Surrogate-model predictions for possibly hypothetical materials

RhBeAg2Bi2 in P-3m1 / ML-r²SCAN+rVV10 / imaginary part of the dielectric constant due to interband transitions at 3 eV 14.6